Formula, Space group, Method, Phonon-limited resistivity at 300 K [μΩ cm]
TmAl2Ge2, "P-3m1, no. 164", ML-r²SCAN, 17.1